Calculated results with some random noise added

Q: What does approximate hybrid DFT (HSE06) give for S on P's site next to a vacancy of P in zinc-blende GaP (space group F-43m) (remark: the host may rearrange around S_P–v_P(0); S_P–v_P can rearrange into a lower defect)?
A: The (0/2+) transition level above the valence band is 0.82 eV.

Q: What does approximate hybrid DFT (HSE06) give for the complex formed by a vacancy on the sulfur sublattice and titanium incorporated on the molybdenum sublattice in 2H-MoS2 (space group P63/mmc)?
A: The (2-/1-) double acceptor level above the valence band is 0.85 eV.

Task: estimate the approximate hybrid DFT (HSE06) result for the complex formed by germanium incorporated on the silicon sublattice and germanium incorporated on the silicon sublattice in β-Si3N4.
Answer: (2-/0) transition level above the valence band 4.79 eV

Q: What does approximate hybrid DFT (HSE06) give for the complex formed by a hydrogen interstitial and a vacancy on the zirconium sublattice in zircon-type ZrSiO4?
A: The (3-/1-) transition level above the valence band is 1.95 eV.

Q: What does approximate hybrid DFT (HSE06) give for the complex formed by gallium incorporated on the indium sublattice and aluminum incorporated on the indium sublattice in bixbyite In2O3 (space group Ia-3)?
A: The (0/1+) donor level above the valence band is 0.77 eV.

Q: What does approximate hybrid DFT (HSE06) give for the complex formed by hafnium incorporated on the aluminum sublattice and carbon incorporated on the aluminum sublattice in alpha-Al2O3 (space group R-3c) (remark: C_Al–Hf_Al(-2) has rearranged away from the named sites; C_Al–Hf_Al(-3) has rearranged away from the named sites; the host may rearrange around C_Al–Hf_Al(-3))?
A: The (3-/2-) triple acceptor level above the valence band is 6.31 eV.

Q: What does approximate hybrid DFT (HSE06) give for the complex formed by a vacancy on the silicon sublattice and antimony incorporated on the silicon sublattice in zinc-blende Si0.5Ge0.5 (ordered alloy phase) (remark: Sb_Si–v_Si(-1) can rearrange into a lower defect; Sb_Si–v_Si(-2) can rearrange into a lower defect; Sb_Si–v_Si can rearrange into a lower defect)?
A: The (2-/1-) double acceptor level above the valence band is 0.67 eV.

Q: What does approximate hybrid DFT (HSE06) give for zinc incorporated on the yttrium sublattice in cubic Y2O3 (space group Ia-3)?
A: The (1-/0) acceptor level above the valence band is 1.23 eV.